Within ML-DFT-r2SCAN, ScTi2ZnC in P4/mmm is found to have a colour CIELAB (L*) of 76.4.

The neutral sulfur vacancy in NaSbS in Pnma, orthorhombic was studied in ML-DFT-r2SCAN, where its change of the net moment by a vacancy equals -0.005 μB.